ML-r2SCAN+rVV10 gives a Co (101̄0) contact to 1L-WSSe (Se side down) an ideal work of separation (unrelaxed) of 0.93 J/m2.

ML-r2SCAN+rVV10 predicts that a W (110) contact to 1L-SnS has an ideal work of separation (unrelaxed) of 3.77 J/m2.

ML-r2SCAN+rVV10 predicts that a Ti₃C₂Cl₂ contact to 1L-ZrS₃ has an ideal work of separation (unrelaxed) of 0.27 J/m2.

ML-r2SCAN+rVV10 gives a Sn (100) contact to 1L-WSSe (S side down) an ideal work of separation (unrelaxed) of 0.39 J/m2.

ML-r2SCAN+rVV10 gives a graphite contact to 1L-BiOI an ideal work of separation (unrelaxed) of 0.26 J/m2.

ML-r2SCAN+rVV10 gives a PdTe₂ contact to 1L-GeSe an ideal work of separation (unrelaxed) of 0.39 J/m2.

ML-r2SCAN+rVV10 gives a TaN (110) contact to 1L-MoSSe (S side down) an ideal work of separation (unrelaxed) of 1.85 J/m2.

ML-r2SCAN+rVV10 predicts that a TiS₂ contact to 1L-MoSSe (Se side down) has an ideal work of separation (unrelaxed) of 0.30 J/m2.

ML-r2SCAN+rVV10 gives monolayer SnO on 1T-TaS2 an ideal work of separation (unrelaxed) of 0.24 J/m2.

ML-r2SCAN+rVV10 predicts that monolayer SnSe2 on TiTe2 has an ideal work of separation (unrelaxed) of 0.25 J/m2.

ML-r2SCAN+rVV10 predicts that monolayer Sb2Te3 on Ca2N has an ideal work of separation (unrelaxed) of 2.02 J/m2.

ML-r2SCAN+rVV10 gives a Cu (110) contact to 1L-WSSe (Se side down) an ideal work of separation (unrelaxed) of 0.87 J/m2.

ML-r2SCAN+rVV10 predicts that a NbC (100) contact to 1L-Sb₂Te₃ has an ideal work of separation (unrelaxed) of 0.68 J/m2.

ML-r2SCAN+rVV10 predicts that a 1T-TaSe₂ contact to 1L-InSe has an ideal work of separation (unrelaxed) of 0.24 J/m2.

ML-r2SCAN+rVV10 gives a Ru (0001) contact to 1L-phosphorene an ideal work of separation (unrelaxed) of 3.80 J/m2.

ML-r2SCAN+rVV10 gives monolayer InSe on CoSi2(111) an ideal work of separation (unrelaxed) of 0.32 J/m2.

ML-r2SCAN+rVV10 predicts that an Ir (110) contact to 1L-BiOCl has an ideal work of separation (unrelaxed) of 0.78 J/m2.

ML-r2SCAN+rVV10 gives monolayer WSe2 on Rh(110) an ideal work of separation (unrelaxed) of 1.39 J/m2.

ML-r2SCAN+rVV10 predicts that a HfSiS contact to 1L-α-In₂Se₃ (octahedral In down) has an ideal work of separation (unrelaxed) of 0.33 J/m2.

ML-r2SCAN+rVV10 predicts that a Ti (101̄1) contact to 1L-HfS₂ has an ideal work of separation (unrelaxed) of 3.34 J/m2.

ML-r2SCAN+rVV10 predicts that monolayer ZrS3 on NiTe2 has an ideal work of separation (unrelaxed) of 0.30 J/m2.

ML-r2SCAN+rVV10 gives an IrO₂ (110) contact to 1L-GaTe an ideal work of separation (unrelaxed) of 0.65 J/m2.

ML-r2SCAN+rVV10 gives monolayer InSe on W(110) an ideal work of separation (unrelaxed) of 4.24 J/m2.

ML-r2SCAN+rVV10 gives monolayer MoSe2 on Td-MoTe2 an ideal work of separation (unrelaxed) of 0.27 J/m2.

ML-r2SCAN+rVV10 predicts that a ZrSiS contact to 1L-HfSe₂ has an ideal work of separation (unrelaxed) of 0.27 J/m2.

ML-r2SCAN+rVV10 gives monolayer PdSe2 on NbN(100) an ideal work of separation (unrelaxed) of 2.61 J/m2.

ML-r2SCAN+rVV10 gives a Nb (110) contact to 1L-α-In₂Se₃ (octahedral In down) an ideal work of separation (unrelaxed) of 5.91 J/m2.

ML-r2SCAN+rVV10 predicts that a VTe₂ contact to 1L-BiOCl has an ideal work of separation (unrelaxed) of 0.22 J/m2.

ML-r2SCAN+rVV10 predicts that a 1T-TaSe₂ contact to 1L-MoTe₂ has an ideal work of separation (unrelaxed) of 0.33 J/m2.

ML-r2SCAN+rVV10 gives a Cu (111) contact to 1L-ZrS₂ an ideal work of separation (unrelaxed) of 1.16 J/m2.

ML-r2SCAN+rVV10 gives monolayer MoS2 on Sb(01-12) an ideal work of separation (unrelaxed) of 0.36 J/m2.

ML-r2SCAN+rVV10 predicts that a Sc (0001) contact to 1L-MoSSe (S side down) has an ideal work of separation (unrelaxed) of 3.03 J/m2.